Machine-learning estimates, not calculations

Q: What does ML-estimated r2SCAN+rVV10 give for RuAl (110) [Pm3̄m] deposited on Nb₂Se (001) [C2/m]?
A: The separation work is 2.1 J/m^2.